Estimated by a model fitted to DFT

Within ML-HSE06, an indium–selenium defect pair (In_Zr–Se_O) in monoclinic zirconium oxide is found to have a pair binding energy (In_Zr′ + Se_O^•• → (In_Zr-Se_O)^•, isolated defects minus complex) of 0.96 eV. Within estimated HSE06, molybdenum replacing indium paired with vanadium at an interstitial site in indium(III) phosphide (InP) is found to have a pair binding energy (EF at the VBM, isolated defects minus complex) of -1.15 eV. Within ML-estimated HSE06, an antimony–carbon defect pair (Sb_C–C_i) in 4H-silicon carbide is found to have a pair binding energy (Sb_C^• + C_i^• → (Sb_C-C_i)^••, isolated defects minus complex) of -0.01 eV. An iodine–molybdenum defect pair (I_O–Mo_Hf) in monoclinic hafnium dioxide was studied in estimated HSE06, where its pair binding energy (EF at midgap, isolated defects minus complex) equals 0.21 eV. Within surrogate HSE06, a sulfur–hydrogen defect pair (S_O–H_i) in tetragonal strontium titanium oxide is found to have a pair binding energy (S_O^•••• + H_i^• → (S_O-H_i)^•••••, isolated defects minus complex) of 0.04 eV. Within ML-predicted r²SCAN, the oxygen–vacancy pair moving on the nitrogen sublattice in β-silicon nitride [P6_3/m, No. 176] (charge state 0) is found to have a migration barrier of 5 eV. Within ML-estimated r²SCAN, the iodine–vacancy pair moving on the fluorine sublattice in fluorite-type calcium fluoride [Fm-3m, No. 225] (charge state -1) is found to have a migration barrier of 3.13 eV. Within ML-predicted HSE06, interstitial scandium (Sc_i) diffusion in rutile titania [P4_2/mnm, No. 136] (charge state +3) is found to have a migration barrier of 1.03 eV. A hafnium–phosphorus defect pair (Hf_Ga–P_N) in gallium(III) nitride (GaN) was studied in ML-HSE06, where its pair binding energy (Hf_Ga^• + P_N^× → (Hf_Ga-P_N)^•, isolated defects minus complex) equals -0.22 eV. A fluorine–molybdenum defect pair (F_O–Mo_La) in hexagonal lanthanum(III) oxide [P-3m1, No. 164] was studied in ML-estimated HSE06 (remark: shallow levels aren't counted), where its ε(-1/-2) − Ev equals 4.76 eV. Within ML-HSE06, Si on Ga's site next to Sr on In's site in InGaZnO4 [P2/m] (an ordered alloy) (remark: shallow levels aren't counted) is found to have an ε(+1/0) − Ev of 0.27 eV. Interstitial magnesium (Mg_i) diffusion in zinc telluride (ZnTe) (charge state 0) was studied in estimated r²SCAN, where its migration barrier equals 1.02 eV. Within estimated HSE06, a carbon–phosphorus defect pair (C_Ga–P_As) in gallium(III) arsenide (GaAs) (remark: shallow levels aren't counted) is found to have an ε(0/-1) − Ev of 1.12 eV. Within ML-estimated HSE06, a selenium–zirconium defect pair (Se_O–Zr_Ge) in tetragonal germanium oxide (remark: shallow levels aren't counted) is found to have an ε(+4/+2) − Ev of 0.34 eV. Interstitial lanthanum (La_i) diffusion in zinc-blende boron nitride [F-43m, No. 216] (charge state +3) was studied in estimated r²SCAN, where its migration barrier equals 2.88 eV. Within surrogate HSE06, Hf on Si's site next to interstitial N in alpha-quartz SiO2 [P3221] is found to have a pair binding energy (Hf_Si^× + N_i^• → (Hf_Si-N_i)^•, isolated defects minus complex) of 0.46 eV. Interstitial strontium (Sr_i) diffusion in β-gallia [C2/m, No. 12] (charge state +2) was studied in estimated r²SCAN, where its migration barrier equals 0.82 eV. Within estimated r²SCAN, interstitial palladium (Pd_i) diffusion in rhombohedral lanthanum aluminum oxide [R-3c, No. 167] (charge state 0) is found to have a migration barrier of 1.16 eV. Within ML-predicted HSE06, Sb on In's site next to Si on Ga's site in CuAu-I ordered InGaAs2 [P-4m2] (an ordered alloy) is found to have a pair binding energy (neutral pair from neutral constituents, isolated defects minus complex) of -0.46 eV. Within ML-estimated HSE06, a phosphorus–oxygen defect pair (P_O–O_i) in corundum (aluminium oxide) (remark: shallow levels aren't counted) is found to have an ε(+4/+3) − Ev of 0.69 eV. Within ML-HSE06, an oxygen–oxygen defect pair (O_Se–O_i) in zinc(II) selenide (ZnSe) is found to have a pair binding energy (EF at the VBM, isolated defects minus complex) of 0.53 eV. Within ML-HSE06, a zinc–vacancy defect pair (Zn_Hf–Vac_O) in zircon-type hafnium orthosilicate (remark: shallow levels aren't counted) is found to have an Ec − ε(+2/+1) of 6.82 eV. A carbon–fluorine defect pair (C_O–F_i) in C-type yttrium(III) oxide was studied in ML-estimated HSE06 (remark: shallow levels aren't counted), where its ε(+1/0) − Ev equals 3.37 eV. An aluminum–nickel defect pair (Al_Ga–Ni_i) in gallium antimonide (GaSb) was studied in surrogate HSE06, where its pair binding energy (Al_Ga^× + Ni_i^× → (Al_Ga-Ni_i)^×, isolated defects minus complex) equals 0.08 eV.